Neural-network predictions for possibly hypothetical materials (not calculations)

Formula	Symmetry	Theory	Bulk modulus [GPa]
Tb3Se2	P63/mmc	ML-r²SCAN+D4	72
In12Sn5Te12	I-43m	ML-r²SCAN+rVV10	27.0
IrB	P-6m2, No. 187	ML-DFT (r2SCAN)	320
ScCr3O5	P1	ML-DFT (r2SCAN)	178
Mg6LaZr5N12	P2/m, No. 10	ML-DFT (r2SCAN)	174
TbGeSi2	I-4, No. 82	ML-DFT (r2SCAN)	85
YSc3S6	P21/m	ML-DFT (r2SCAN)	85
Zr12AlPd2Pt3	P-62m, No. 189	ML-DFT (r2SCAN)	130
Cu3Ta7O19	P6_3, No. 173	ML-r²SCAN+U	202
Sr8Mn7NiC16O48	I4122	ML-r²SCAN+U	83
Ca4InH6	I4/mmm	ML-DFT (r2SCAN)	40.3
Sr2GeO4	P21/m	ML-DFT (r2SCAN)	66
Mo7Si	Pm-3, No. 200	ML-DFT (PBEsol)	271
Ba5Ni2Sn	I4/mcm, No. 140	ML-DFT (r2SCAN)	20.9
Sc6Ni2Ge	Immm, No. 71	ML-DFT (r2SCAN)	82
Ti3FeRu2	P4/mmm, No. 123	ML-DFT (r2SCAN)	204